Properties predicted by machine learning for known or invented materials (not simulated directly).

[ML-r2SCAN] Mo6PtZn3N2 (R32), (10-14) surface: work function = 4.2 eV
[ML-r2SCAN] crystalline MoRe gate electrode on amorphous ZrO2 (remark: a learned potential made the glass; this method failed a lab check): effective work function = 4.1 eV
[ML-r2SCAN on a learned potential's paths] Cr3Cs2Se4 (Cm, no. 8), Cr_i diffusion, ion charge: 1, path: the easiest: migration barrier = 0.9 eV
[ML-r2SCAN with HSE06 band edges] Cu2AgPS4 (Pmn2_1, no. 31), Se substituting for S (Se_S), at the defect's most favorable μ limit (remark: further charges may be stable): formation energy with Fermi level in mid gap = 0.0 eV
[ML-GW (G0W0@r2SCAN)] TlBO2 (P21/c): predicted band gap = 4.7 eV
[ML-HSE06] Ag3PSe4 (P-43n, no. 218): electronic permittivity = 7.3
[ML-HSE06 with spin–orbit coupling] Zn0.9375Mg0.0625S0.9375Te0.0625/ZnSe on In0.6875Ga0.3125As(001) (remark: this method failed a lab check): hole barrier from the first layer into the second = -0.1 eV
[ML-r2SCAN+rVV10] tetragonal YSi2(001) on a CdCl2(0001) substrate (remark: this method failed a lab check): work of separation = 0.2 J/m²
[ML-r2SCAN] InCuPt4 (C2/m, no. 12): bulk modulus = 213 GPa
[ML-r2SCAN+rVV10] amorphous Al16.2Hf15.1La2.9W1.8O64.1 (remark: a learned potential made the glass): density = 6.6 g/cm³
[ML-r2SCAN+rVV10] RbH2S3 (P-1, no. 2): formation energy = -0.5 eV per atom
[ML-r2SCAN+rVV10 with HSE06 band edges] hexagonal MoTe2(0001) on top of SbI3(10-11): valence offset (film less substrate) = 1.1 eV
[ML-r2SCAN+rVV10] single-layer PtTe2 contacted by VSe2: unrelaxed work of separation = 0.3 J/m²
[ML-r2SCAN] NbZn3/diamond(110) contact: interface energy = 4.0 J/m²
[ML-PBEsol] RuFe2Ta3 (P4/mmm, no. 123), (1 1 3) slab: surface energy = 2.8 J/m²
[ML-r2SCAN+U] RhGaZnO4 (Imma, no. 74) (remark: without LO-TO splitting): highest zone-center phonon frequency = 665 cm⁻¹